According to ML-DFT (r2SCAN), Sc₆Si₁₂Sn₂O₂₉ in P6₃/m has a cohesive energy of 6.49 eV per atom.
According to ML-DFT (r2SCAN), ScPdTi₂ in P4/mmm has a total DOS at the Fermi energy of 0.78 per eV per atom.